Surrogate-model predictions for real and hypothetical materials (not simulated directly)

## Pd5Be2Mg (space group P4/nmm), (113) surface
ML-RPBE results
DFT-RPBE adsorption energy E$_{ads}$ of S: -1.46 eV

## Zr$_{4}$GaS$_{8}$ (space group F-43m, #216), (110) surface
an ML model of the study of adsorption in HSE06+D4 (starting from r²SCAN+rVV10's structures) results
E$_{ads}$ of CO (HSE06+D4): -0.94 eV

## Ga$_{3}$NiCo (space group P3m1, #156), (0001) surface
ML-RPBE results
adsorption energy of CO calculated with the RPBE functional: -1.29 eV

## LaYCo2 (space group P4/mmm), (102) surface
an ML model of the study of adsorption in HSE06+D4 (starting from r²SCAN's structures) results
E$_{ads}$ of CO (HSE06+D4): -2.64 eV